Estimates, from a fitted model

# ML-estimated longitudinal speed of sound [m/s]; ML-estimated linear thermal expansion coefficient [10⁻⁶/K]; ML-estimated total thermal conductivity [W/mK]; ML-estimated rigidity [GPa]; ML-estimated bulk modulus [GPa]
hafnium nitride Hf5N3 = 5235 6.8 20.1 122 210
F = 2489 44 2.33 3.52 4.0
hafnium tin oxide Hf0.99Sn0.01O2 = 5853 6.0 8.4 107 200
titanium sulfide Ti3S4 = 6465 13 2.87 54 90
Cu2In0.08Ge0.92Se3 = 3599 9 1.55 21.7 48
Mg2.99La0.01Sb1.2Bi0.8 = 3555 21 1.24 14.7 42
Li2MnSn2Se6 = 3242 14 1.19 14.9 31
chromium aluminum oxide Cr2AlO = 6799 12 8.3 81 140
H4O6SZn = 4877 19 1.29 19.2 39
intermetallic Ce0.15Gd0.85 = 2821 11 6.3 20.1 34
barium gallium germanide Ba14Ga8Ge3 = 2898 19 0.51 13.3 27
Cu0.6In0.1Sb0.1Sn0.2 = 4041 20 38.2 34.5 90
EuSiNi2Sb2 = 4172 13 8.2 39.5 79
Ba0.92Ni4Sb6.23Sn5.77 = 4335 13 16.7 45.2 90
DyMg4CdInS8 = 5096 9 1.41 26.4 63
cesium copper bismuth oxide Cs2CuBi6O11 = 2972 16 1.05 21.1 43
sodium erbium thallium iodide Na3Er2Tl6I15 = 2019 32 0.273 6.6 14
RbSe2V (R-3m, No. 166) = 3750 19 1.46 21.9 41
cesium lanthanum antimonide Cs6LaSb3 = 2282 33 0.450 6.6 16
intermetallic Fe3Mn = 5697 12 26.2 82 140
Gd1.8Pr0.2GeI2 = 2829 19 0.95 15.7 28
calcium scandium niobium oxide Ca4ScNbO8 (P2_1/c, No. 14) = 7521 11 1.99 72 130
Br2CFeH5NO2 = 3431 22 1.36 9.9 19
YCuSe2 = 4078 12 1.47 26.7 55
Sr3PbC3S10 = 3830 20 0.71 15.6 34
Mn1.071Ag0.02Zn0.0018Hg0.0072Te = 3556 11 1.96 19.2 38
Be2GeS4 = 6447 8 7.1 38.1 71
zirconium silicide Zr3Si = 5606 8 6.6 63 110
titanium niobium sulfide Ti2NbS = 6659 9 15.8 83 160
hafnium zirconium tin carbide HfZr7Sn2C6 = 6504 7.5 27.1 112 170